amorphous Hf0.51Al0.29Sc0.2O1.755
functional: ML-r²SCAN+rVV10
remark: a learned potential made the glass
average coordination number of the cations: 5.8

Ra2In3FeO10 (No. 2)
functional: ML-r²SCAN+U
estimated logarithmic volume derivative of the minimum direct bandgap: -0.3 eV